Source of all values: a machine-learned model estimating the named method's output, not calculations or measurements. Some random noise has been added.

The value we adopt for the ML-estimated HSE06 pair binding energy (energy of the isolated neutral defects minus that of the neutral pair) of a defect pair in SiGe with Mg at a site normally held by Si next to an extra Ru atom between lattice sites is 2.0 eV.
The ML-estimated HSE06 data give the association energy (energy released on pairing, with all species neutral) for a pair of adjacent defects in orthorhombic Si2N2O comprising a single Au interstitial and substitutional Ag on the Si site as 2.4 eV.
For reference, the ML-estimated HSE06 neutral-state binding energy for a single B interstitial immediately neighbouring a single Si atom replacing Sb in GaSb (F-43m) is about 1.1 eV.
The ML-estimated HSE06 number for the neutral-pair binding energy of BeO containing interstitial Nb and the Ag interstitial as nearest neighbours is about 0.2 eV.
At the ML-estimated HSE06 level, the pair dissociation energy (energy needed to split the neutral pair into isolated neutral defects) for the vanadium-on-Te substitution directly beside Au at a site normally held by Te in monolayer MoTe2 is about 0.7 eV.
ML-estimated r2SCAN predicts the energy of segregation (dopant at the optimal interface site minus dopant in the semiconductor) for one H atom in an interstitial position at the junction of SrSi and Ge(001) (remark: an idealized interface) to be about -1.3 eV.
For the relaxed work of adhesion for the Cu(111)/MoO3(100) (molybdite structure) interface after the addition of S at an areal density of 4.6 nm^-2 (remark: not checked against measurements), the ML-estimated r2SCAN value is about 0.1 J/m².
In the case of the Sn(100)/rock salt-type HfN(001) interface after the addition of 11.6 atoms/nm² of B (remark: this method has passed no lab check, and failed one on pairs that react), the film-substrate work of separation (including relaxation, with the impurity remaining on the surface where it is more stable) from ML-estimated r2SCAN+rVV10 is 1.82 J/m2.
Checked the ML-estimated HSE06 binding energy (neutral pair relative to its separate neutral parts, positive if bound) for the V_Al defect directly beside P substituting for Al in LaAlO3 (R-3c) and got 6.3 eV.
For an extra Sc atom between lattice sites and a single Ag interstitial in adjacent positions in the SiGe, ordered as zinc blende (the real alloy is random) lattice, the defect-pair binding energy (all species neutral, positive for attraction) expected from ML-estimated HSE06 is 0.7 eV.
If ML-estimated HSE06 is used for the Au_i defect next to one O atom in an interstitial position in germanium, the resulting pair binding strength (energy by which the neutral pair lies below its separate neutral constituents) is about 0.99 eV.
In the case of the complex formed when a single Ta interstitial joins the vacancy-dopant cluster P4V in silicon, the attachment energy (one extra neutral interstitial joining a neutral cluster, positive if bound) from ML-estimated HSE06 is 1.71 eV.
System: O occupying one N site directly beside Mo on the Al sublattice in AlN; functional: ML-estimated HSE06; neutral binding energy (referenced to the two isolated neutral defects, positive if pairing is favoured): 0.2 eV.
The ML-estimated r2SCAN value of the segregation energy per atom (most stable interface position minus a position inside the semiconductor) for one Zn atom in place of a host Si atom in the interfacial region of TaRh3 (relaxed from COD 1537859)/Si(001) (remark: an idealized interface) is -2.14 eV.
Q: What is the ML-estimated r2SCAN+rVV10 work of separation for Rh(111) bonded to X1 oxyorthosilicate-type La2SiO5(100) with N at an areal density of 5.7 nm^-2 in between (remark: this method failed a lab check: a work of adhesion's change between two substrates)? A: 0.9 J/m2.
The value we adopt for the ML-estimated r2SCAN relaxed work of separation (impurity left on the energetically preferred surface) of Cr(110) deposited over Cl at a coverage of 0.20 ML on NaF(001) (rock salt structure) (remark: not checked against measurements) is 0.3 J/m2.
What does ML-estimated r2SCAN give for the segregation energy per atom (most stable interface position minus a position inside the semiconductor) of the Cr3Si/Si(001) interface with a single Sn atom replacing Si (remark: an idealized interface)? about -0.4 eV.
The ML-estimated HSE06 number for the binding energy of a single Se atom replacing Ge directly beside S at a site normally held by Si in SiGe (remark: all defects neutral) is 2.3 eV.
